Estimates for ideal, clean interfaces

Formula; Functional; Remark; Work of separation [J/m²]
Pnnm NiSb2(010)/Pmc2_1 ScAlN2(100) [wurtzite (11-20)] junction; estimated r2SCAN+rVV10; this method failed a lab check: work of separation; 0.89
Al(001)–Ti-ended CaTiO3(010) interface; estimated r2SCAN+rVV10; this method failed a lab check: a work of adhesion's change between two substrates; 1.31
Pm-3m TiTc(111)/I4/mmm Pa(110) junction; estimated r2SCAN+rVV10; -; 5.28
Fm-3m MgS(100)/Pna2_1 ZnSiN2(010) junction; estimated r2SCAN+rVV10; -; 2.09
P6_3/mcm Y5Ge3(0001)/F-43m GaSb(111)A junction; estimated r2SCAN+rVV10; this method failed a lab check: work of separation; 2.17
Al(001) on HfC(001) (rock salt structure); estimated r2SCAN+rVV10; this method has passed no lab check, and failed one on pairs that react; 2.17
I4/mcm Zr2Ni(110)/P6_3mc CdBr2(0001) [4H polytype] junction; estimated r2SCAN+rVV10; this method failed a lab check: work of separation; 1.25
R-3m RbNdO2(0001)/Fd-3m Ge(110) junction; estimated r2SCAN+rVV10; -; 0.43
Fddd Ag2SO4(111)/Fm-3m LiF(100) junction; estimated r2SCAN+rVV10; -; 0.4
C2/m SrBi2O4(100) on P3121 GeO2(10-11); estimated r2SCAN+rVV10; -; 0.45
Pa-3 CuS2(110)/Fm-3m Ba2MgWO6(110) junction; estimated r2SCAN+rVV10; this method failed a lab check: work of separation; 0.72
P4/mmm TiAlN2(001) [rock salt (100)] on I41md NbP(101); estimated r2SCAN+rVV10; -; 2.05
P-4m2 CdZnTe2(112) [zincblende (110)]/R-3m NaRhO2(10-14) junction; estimated r2SCAN+rVV10; -; 0.98
Im-3m Cs(110) on P63mc ZnO(11-20); estimated r2SCAN+rVV10; this method failed a lab check: work of separation; 0.77
I4_1/amd ScVO4(101)/I4_1/a BaMoO4(001) junction; estimated r2SCAN+rVV10; -; 1.02
Cmcm TaB(010)/P4/mmm NbRu(110) junction; estimated r2SCAN+rVV10; -; 5.74
Fd-3m Ti2C(111)/P6_3mc GaN(0001)B junction; estimated r2SCAN+rVV10; this method failed a lab check: work of separation; 4.83
P6_3/mmc Tc(10-11)/Pm-3m Ni3Si(110) junction; estimated r2SCAN+rVV10; -; 5.13
I4/m Zr5Te4(110)/Ia-3 Pr2O3(110) junction; estimated r2SCAN+rVV10; this method failed a lab check: work of separation; 1.11
R-3m CaUO4(01-12) on P-3m1 Ho2O2Se(0001); estimated r2SCAN+rVV10; -; 1.65
P6_3/mmc LiO(0001)/P6_3mc BeO(0001)B junction; estimated r2SCAN+rVV10; -; 1.64
P6/mmm YCu5(0001)/Fm-3m Ca(111) junction; estimated r2SCAN+rVV10; -; 2.1
Pm-3m FeNi3(111)/P-4m2 InGaSb2(100) [zincblende (110)] junction; estimated r2SCAN+rVV10; this method failed a lab check: work of separation; 2.22
P41212 SiO2(001) on Fm-3m KCl(100); estimated r2SCAN+rVV10; -; 0.79